Machine-learning estimates, not calculations

A-type La2O3, Cu–C defect pair (Cu_i–C_La) / ML-predicted HSE06 (remark: shallow levels aren't counted) / trap level Et − Ev (3-/4-): 4.16 eV
monoclinic HfO2 in P21/c, vacancy–Cd defect pair (V_Hf–Cd_Hf) / surrogate HSE06 (remark: shallow levels aren't counted) / trap level Et − Ev (-/2-): 1.55 eV